Estimates for ideal, clean interfaces

ML-predicted r2SCAN+rVV10 run on CsCl-type TbZn(100)/γ′-Cu₃Al(001) interface finished: work of separation W_sep = 2.97 J m-2
ML-predicted r2SCAN+rVV10 run on hexagonal magnesium telluride (10-10)/cubic lead selenide (100) interface finished: work of separation W_sep = 0.43 J m-2
ML-predicted r2SCAN+rVV10 run on α-Ti₂Se(010)/FeB-type zirconium monogermanide (001) interface finished: work of separation W_sep = 2.26 J m-2
ML-predicted r2SCAN+rVV10 run on rhombohedral strontium nitride bromide (0001)/tetragonal strontium orthotitanate (001) interface finished: work of separation W_sep = 0.29 J m-2
ML-predicted r2SCAN+rVV10 run on trigonal discandium carbide (10-10)/hexagonal lanthanum(0001) interface finished: work of separation W_sep = 2.05 J m-2
ML-predicted r2SCAN+rVV10 run on cubic hafnium carbide (100)/CsCl-type thorium monotelluride (111) interface finished: work of separation W_sep = 1.79 J m-2
ML-predicted r2SCAN+rVV10 run on P63/mmc Co(0001) on P-3m1 SrMg2Sb2(10-11) (remark: this method failed a lab check: work of separation) finished: work of separation W_sep = 1.48 J m-2
ML-predicted r2SCAN+rVV10 run on cubic hafnium dodecaboride (100)/cubic TmAu(100) interface finished: work of separation W_sep = 4.05 J m-2
ML-predicted r2SCAN+rVV10 run on cubic lanthanum dihydride (111)/CsCl-type LiTl(110) interface finished: work of separation W_sep = 1.1 J m-2
ML-predicted r2SCAN+rVV10 run on defect chalcopyrite zinc indium selenide (100)/cubic silicon(100) interface finished: work of separation W_sep = 1.42 J m-2
ML-predicted r2SCAN+rVV10 run on cubic TmAu(110)/cubic barium stannate (110) interface (remark: this method failed a lab check: work of separation) finished: work of separation W_sep = 2.61 J m-2
ML-predicted r2SCAN+rVV10 run on orthorhombic lanthanum yttrium oxide (001)/cubic holmium oxide (110) interface finished: work of separation W_sep = 1.67 J m-2
ML-predicted r2SCAN+rVV10 run on tetragonal Sm₂O₂Te(103)/trigonal CaMg₂As₂(10-11) interface finished: work of separation W_sep = 0.89 J m-2
ML-predicted r2SCAN+rVV10 run on I4/mmm HfH2(101) on P63/mmc Ti(10-10) finished: work of separation W_sep = 3.4 J m-2
ML-predicted r2SCAN+rVV10 run on F-43m GaN(100) on P4/nmm AgLaOS(001) finished: work of separation W_sep = 2.32 J m-2
ML-predicted r2SCAN+rVV10 run on cubic Ba₃SnO(100)/cubic lanthanum aluminate (110) interface (remark: this method failed a lab check: work of separation) finished: work of separation W_sep = 1.2 J m-2